IrMgNa$_{2}$Si$_{4}$O$_{12}$ (C2, #5) / ML-hybrid DFT (HSE06) / estimated band gap: 1.89 eV
GaZnGeN$_{3}$ (Pna2$_{1}$, #33), (010) surface / ML-DFT (r2SCAN) / surface energy: 1.72 J/m²
PbTi$_{8}$HfSi$_{2}$C$_{6}$ (P3m1, #156) / ML-DFT (r2SCAN) / estimated band gap: 0.00 eV
Ge$_{0.09375}$Si$_{0.90625}$/Ge$_{0.21875}$Si$_{0.78125}$ heterojunction, (001) orientation, at the in-plane lattice constant of Si$_{0.75}$Ge$_{0.25}$ / ML-HSE06 + SOC (remark: this method failed a lab check) / band offset CBM(second layer) − CBM(first layer): 0.10 eV